Estimates from a network trained on simulations for possibly hypothetical materials (not calculations):

1. Sc3Cr9S4 [P-3m1]: ML-DFT-r2SCAN ωp 1.58 eV
2. Lu4Sn2Ge [C2/m]: ML-DFT-r2SCAN ωp 2.49 eV
3. Sm4Y2Fe2CuAu6 [Immm]: ML-DFT-r2SCAN ωp 2.64 eV
4. CaRh4As12 [Im-3]: ML-DFT-r2SCAN ωp 2.20 eV